Ir2InSb (Fm-3m, no. 225) by ML-r2SCAN → formation energy 0.05 eV per atom